At the ML-G0W0 with spin-orbit coupling level, Sr2BeSb2 (space group Pnma) shows an estimated band gap of 1.04 eV. At the ML-HSE06 level, orthorhombic Na₂MgCl₄ (space group Cmmm) shows an estimated band gap of 6.61 eV. According to ML-GW (G0W0 from r2SCAN), monoclinic Sr₅La₆Ta₄O₂₄ (space group C2/c) has an estimated band gap of 5.75 eV. According to ML-HSE06+D3, monoclinic As₂OSeS (space group Pc) has an estimated band gap of 2.12 eV. According to ML-HSE06, Cs2Tl4V3Se3S6 (space group Cm) has an estimated band gap of 1.45 eV. At the ML-HSE06 level, tetragonal BeAl₃Sb₂Te₂ (space group P4̄m2) shows an estimated band gap of 1.47 eV. At the ML-HSE06 level, YBi3TeS6 (space group P-1) shows an estimated band gap of 1.29 eV. At the ML-DD-RSH-CAM with spin-orbit coupling level, orthorhombic Ga₉Sb₁₃ (space group Amm2) shows an estimated band gap of 0.62 eV. At the ML model of an optimally tuned hybrid with spin-orbit coupling level, orthorhombic CdCe₂Br₄ (space group Pbam) shows an estimated band gap of 2.44 eV. At the ML-HSE06 level, monoclinic K₂Mn(SeO₄)₂·6H₂O (space group P2₁/c) shows an estimated band gap of 4.24 eV. According to ML-HSE06+D3, orthorhombic HgFeGeI (space group Pmma) has an estimated band gap of 0.24 eV. According to ML-HSE06, tetragonal Mg₁₁As₄Se₅ (space group I4̄m2) has an estimated band gap of 2.15 eV. According to ML-HSE06, orthorhombic HgAlSbS (space group I2₁2₁2₁) has an estimated band gap of 0.59 eV. At the ML-HSE06 level, tetragonal CaNi₂Al₉ (space group I4mm) shows an estimated band gap of 0.00 eV. According to ML-G0W0 with spin-orbit coupling, tetragonal ScIn₂O₄Cl (space group P4/mmm) has an estimated band gap of 3.92 eV. At the ML-HSE06 level, rhombohedral Cu₃Be₈Si (space group R3m) shows an estimated band gap of 0.00 eV. At the ML-HSE06 level, trigonal BaLi₂Be₄Fe₂H₁₈ (space group P3̄m1) shows an estimated band gap of 3.71 eV. At the ML-HSE06 level, tetragonal C₁₀H₁₂ClNO₃ (space group I4mm) shows an estimated band gap of 4.42 eV. According to ML-HSE06, monoclinic CaHCl₂ (space group C2/m) has an estimated band gap of 6.99 eV. According to ML-HSE06, orthorhombic Cs₄Y₃Mg₆Pd₈ (space group Pmmm) has an estimated band gap of 0.00 eV. At the ML-HSE06 level, monoclinic Ti₁₀SnN₂O₃ (space group C2/m) shows an estimated band gap of 0.00 eV. According to ML-HSE06, tetragonal BaY₆Nb₂O₁₄ (space group P4₂/mcm) has an estimated band gap of 1.30 eV. At the ML-HSE06 level, tetragonal Cu₂MnF₈ (space group I4̄2m) shows an estimated band gap of 2.60 eV. At the ML-HSE06 level, double perovskite Ba₂HoNbO₆ (remark: 4f levels left out) shows an estimated band gap of 4.49 eV.